crystal & space group & system & functional & formation energy [eV] \\
\hline
cubic MnAc2LiO6 & Fm-3m & neutral oxygen monovacancy (V_O), O-rich & ML-r2SCAN+U & 0.3 \\
orthorhombic BiPd2Mg2 & Fdd2 & neutral magnesium monovacancy (V_Mg), Mg-rich & ML-DFT (r2SCAN) & 1.1 \\
Sr2Al2O2Te3 & C2/m & neutral Al vacancy, Al-rich & ML-DFT (r2SCAN) & 5.1 \\
triclinic W2Cs2O7 & P-1 & neutral cesium monovacancy (V_Cs), Cs-rich & ML-DFT (r2SCAN) & 5.5 \\
spinel Ni3S4 & - & neutral nickel monovacancy (V_Ni), Ni-rich & ML-DFT (r2SCAN) & 2.0 \\
tetragonal LuV31C31H & I4mm & neutral lutetium monovacancy (v_Lu), Lu-rich & ML-DFT (r2SCAN) & 3.2 \\
tetragonal FeAg2Na4Cl8 & I4/mmm & neutral silver monovacancy (V_Ag), Ag-rich & ML-r2SCAN+rVV10 & -0.1 \\
monoclinic AgH2F3 & C2/c & neutral hydrogen monovacancy (V_H), H-rich & ML-DFT (r2SCAN) & 2.1 \\
monoclinic TaEu2CeO6 & P2_1/c & neutral oxygen monovacancy (V_O), O-rich & ML-DFT (PBEsol) & 6.4 \\
trigonal Pt3GeBi5 & P31m & neutral bismuth monovacancy (V_Bi), Bi-rich & ML-r2SCAN+rVV10 & 1.4 \\
triclinic Al17O21N3 & P1 & neutral oxygen monovacancy (V_O), O-rich & ML-DFT (r2SCAN) & 6.8 \\
monoclinic Cs2Ge2S5 & C2/c & neutral sulfur monovacancy (V_S), S-rich & ML-r2SCAN+rVV10 & 1.2 \\